Rough figures, taken from calculations and perturbed at random

approximate HSE06 run on alpha-quartz SiO₂, Si-site Sn complexed with Li in an interstitial position (remark: the host may rearrange around Sn_Si–Li_i(-1)) finished: (-/0) thermodynamic transition level above the valence band edge = 5.39 eV
approximate HSE06 run on wurtzite AlN, Al-site Zr finished: (-/0) thermodynamic transition level above the valence band edge = 5.03 eV